# Predictions of a model fitted to DFT for real and hypothetical materials

crystal	space group	method	real part of the dielectric function at 633 nm
tetragonal Au3W3AlHf6Y	P-4m2, #115	ML-r²SCAN	3.9
tetragonal AlAg3Sc4	P4/mmm, #123	ML-r²SCAN	-2.8
cubic CaNAlAu	F-43m, #216	ML-r²SCAN	-1.6
Y5IrAu4	P4/mmm	ML-r²SCAN	-3.5
orthorhombic AlAu2La8	Imm2, #44	ML-r²SCAN	-12.0
hexagonal FeY3Sc3Ge2	P-62m, #189	ML-r²SCAN	1.9
orthorhombic Nb3TiB4	Pmm2, #25	ML-r²SCAN	3.3
Ba3BSb	Cmcm	ML-r²SCAN	4.7